Rough figures, taken from calculations and perturbed at random

approximate HSE gives Sn on Hf's site next to Y on Hf's site in monoclinic HfO2 (P21/c) a pair binding energy (Fermi energy at mid-gap, energy released on pairing) of 0.31 eV.

approximate HSE predicts that the Mg_B–V_B center in boron nitride (No. 216) (remark: Mg_B–v_B(+1) can rearrange into a lower defect; the host may rearrange around Mg_B–v_B(+1); Mg_B–v_B can rearrange into a lower defect) has a pair binding energy (Mg_B⁰ + V_B¹⁺ ⇌ (Mg_B-V_B)¹⁺, energy released on pairing) of 1.15 eV.

approximate HSE gives the Hf_Zr–H_i center in monoclinic zirconia (No. 14) a pair binding energy (Fermi energy at the conduction band edge, energy released on pairing) of 0.04 eV.

approximate HSE predicts that the Sc_Al–V_N center in w-aluminum nitride has a pair binding energy (Sc_Al⁰ + V_N²⁻ ⇌ (Sc_Al-V_N)²⁻, energy released on pairing) of 2.27 eV.

approximate HSE gives the Sb_Si–Sb_Si center in zinc-blende Si0.5Ge0.5 (No. 216) (an ordered alloy) a pair binding energy (Sb_Si¹⁺ + Sb_Si¹⁺ ⇌ (Sb_Si-Sb_Si)²⁺, energy released on pairing) of -0.72 eV.

approximate HSE predicts that the Al_Ga–C_N center in wurtzite gallium nitride (No. 186) (remark: the host may rearrange around C_N(+3)) has a pair binding energy (Al_Ga⁰ + C_N³⁺ ⇌ (Al_Ga-C_N)³⁺, energy released on pairing) of 0.24 eV.

approximate HSE gives the Ge_Al–V_Al center in sapphire (alumina) (remark: Ge_Al–v_Al(+2) can rearrange into a lower defect; the host may rearrange around Ge_Al–v_Al(+2); Ge_Al–v_Al can rearrange into a lower defect; the host may rearrange around v_Al(+1); v_Al can rearrange into a lower defect) a pair binding energy (Ge_Al¹⁺ + V_Al¹⁺ ⇌ (Ge_Al-V_Al)²⁺, energy released on pairing) of -0.12 eV.

approximate HSE gives Be on Ga's site next to a vacancy of Ga in beta-Ga2O3 (C2/m) (remark: Be_Ga–v_Ga can rearrange into a lower defect; the host may rearrange around v_Ga(-2); v_Ga can rearrange into a lower defect) a pair binding energy (Be_Ga¹⁻ + V_Ga²⁻ ⇌ (Be_Ga-V_Ga)³⁻, energy released on pairing) of -0.65 eV.

approximate HSE predicts that the V_Si–V_Si center in diamond cubic silicon has a pair binding energy (neutral defects, energy released on pairing) of 1.94 eV.

approximate HSE gives the V_O–V_Y center in bixbyite yttrium oxide a pair binding energy (V_O¹⁺ + V_Y³⁻ ⇌ (V_O-V_Y)²⁻, energy released on pairing) of 1.67 eV.

approximate HSE gives Si on Ge's site next to Y on Ge's site in α-quartz GeO2 (P3121) (remark: Si_Ge–Y_Ge can rearrange into a lower defect; Y_Ge can rearrange into a lower defect) a pair binding energy (neutral defects, energy released on pairing) of 0.42 eV.

approximate HSE gives a vacancy of Be next to a vacancy of O in wurtzite BeO (P63mc) (remark: v_Be–v_O(-4) is lower with its parts further apart; v_Be–v_O(-4) may not be converged) a pair binding energy (V_Be²⁻ + V_O²⁻ ⇌ (V_Be-V_O)⁴⁻, energy released on pairing) of -1.77 eV.

approximate HSE predicts that Al on Si's site next to N on O's site in α-quartz SiO2 (P3221) has a pair binding energy (Al_Si¹⁻ + N_O¹⁻ ⇌ (Al_Si-N_O)²⁻, energy released on pairing) of -2.25 eV.

approximate HSE gives the As_Ga–O_As center in zinc-blende gallium arsenide a pair binding energy (neutral defects, energy released on pairing) of 1.92 eV.

approximate HSE predicts that the C_S–O_S center in tungstenite (tungsten disulfide) (No. 194) (remark: C_S–O_S(-1) has its parts in two layers) has a pair binding energy (C_S¹⁻ + O_S⁰ ⇌ (C_S-O_S)¹⁻, energy released on pairing) of 0.4 eV.

approximate HSE gives the F_O–F_i center in IGZO (No. 10) (an ordered alloy) (remark: F_i can rearrange into a lower defect) a pair binding energy (Fermi energy at mid-gap, energy released on pairing) of 0.68 eV.

approximate HSE predicts that the N_C–N_i center in 4H-silicon carbide (remark: N_i can rearrange into a lower defect) has a pair binding energy (Fermi energy at the valence band edge, energy released on pairing) of -0.57 eV.

approximate HSE predicts that the Cl_O–N_O center in wurtzite zinc oxide has a pair binding energy (Cl_O¹⁺ + N_O⁰ ⇌ (Cl_O-N_O)¹⁺, energy released on pairing) of -0.27 eV.

approximate HSE predicts that the Mg_Hf–Sr_Hf center in ordered Hf0.5Zr0.5O2 (No. 7) (an ordered alloy) (remark: the host may rearrange around Mg_Hf(0)) has a pair binding energy (neutral defects, energy released on pairing) of 1.58 eV.

approximate HSE predicts that Sn on Ge's site next to interstitial H in diamond-cubic Ge (Fd-3m) has a pair binding energy (Sn_Ge⁰ + H_i¹⁺ ⇌ (Sn_Ge-H_i)¹⁺, energy released on pairing) of 0.13 eV.

approximate HSE gives the Al_La–F_O center in hexagonal lanthanum oxide (remark: a level of F_O(0) may be missing) a pair binding energy (neutral defects, energy released on pairing) of 0.69 eV.

approximate HSE predicts that the Si_Ga–V_Ga center in zinc-blende gallium phosphide (No. 216) (remark: Si_Ga–v_Ga can rearrange into a lower defect; v_Ga can rearrange into a lower defect) has a pair binding energy (Si_Ga¹⁺ + V_Ga³⁻ ⇌ (Si_Ga-V_Ga)²⁻, energy released on pairing) of 0.77 eV.

approximate HSE predicts that As on Te's site next to a vacancy of Te in zinc-blende CdTe (F-43m) (remark: the host may rearrange around As_Te–v_Te(-1)) has a pair binding energy (As_Te¹⁻ + V_Te⁰ ⇌ (As_Te-V_Te)¹⁻, energy released on pairing) of 0.05 eV.

approximate HSE predicts that C on As's site next to Zn on Ga's site in CuAu-I ordered InGaAs2 (P-4m2) (an ordered alloy) has a pair binding energy (C_As¹⁻ + Zn_Ga¹⁻ ⇌ (C_As-Zn_Ga)²⁻, energy released on pairing) of -0.43 eV.